{"formula": "NbInGeB2Mo2O15", "sg": "P42nm, #102", "xc": "ML-r²SCAN shifted to the HSE06 gap", "νd": 22.9}
{"formula": "YVO4", "sg": "Pnc2, #30", "xc": "ML-r²SCAN shifted to the HSE06 gap", "νd": 20.5}
{"formula": "B8H8CdN6S2", "sg": "P21/c, #14", "xc": "ML-r²SCAN+rVV10 shifted to the HSE06 gap", "νd": 28.9}
{"formula": "C11H8ClN3O", "sg": "P-1, #2", "xc": "ML-r²SCAN+rVV10 shifted to the HSE06 gap", "νd": 15.3}
{"formula": "Sm2O2Te", "sg": "I4/mmm, #139", "xc": "ML-r²SCAN shifted to the HSE06 gap", "νd": 10.9}
{"formula": "K2CeI2Br4", "sg": "C2/m, #12", "xc": "ML-r²SCAN+U shifted to the HSE06 gap", "νd": 6.7}
{"formula": "Ra2CuTeO6", "sg": "Fm-3m, #225", "xc": "ML-r²SCAN shifted to the HSE06 gap", "νd": 11.1}
{"formula": "C22H30CuBr4O14S2", "sg": "P-1, #2", "xc": "ML-r²SCAN+rVV10 shifted to the HSE06 gap", "νd": 34.3}